Approximate values: calculated results with some random noise added.

Estimated segregation energy per defect for a Σ = 3 (111) boundary in molybdenum with the atom at its spacious site removed (approximate LDA (VASP, on a learned potential's structure)): -2.84 eV.
For a Σ5(310) grain boundary in Mo with its tight atom taken out, in a 3-fold cell, the segregation energy per defect expected from approximate r2SCAN is -0.58 eV.
Using approximate r²SCAN (Ansatz, on a learned potential's structure, grain ang: 12.5, mesh ang: 48, relaxed ang: 8), we find that the segregation energy per defect for a Σ13(134) Cu grain boundary with C at interstitial site 1 and C substituted at the tight site is -1.3 eV.
This section concerns a Σ = 13 (320) rhodium grain boundary with N in place of the tightly packed Rh atom, whose segregation energy per defect in approximate r²SCAN (VASP, on a learned potential's structure, coarse mesh) is 0.08 eV.
With approximate r²SCAN (VASP, on a learned potential's structure, cutoff ev: 450, grain ang: 15, mesh ang: 32, relaxed ang: 10, semicore: True), the segregation energy per defect for a Σ13(510) molybdenum grain boundary containing a monovacancy at the small-volume site is -2.95 eV.
In approximate r²SCAN (Ansatz), the segregation energy per defect associated with the 4-fold supercell of a Σ3(111) cobalt boundary whose tight-site atom is replaced by N is about 0.9 eV.
The predicted segregation energy per defect for the Rh Σ13(134) GB with interstitial S at site 3, using approximate r²SCAN (Ansatz, on a learned potential's structure, grain ang: 18, mesh ang: 44, relaxed ang: 12), is about -2.6 eV.
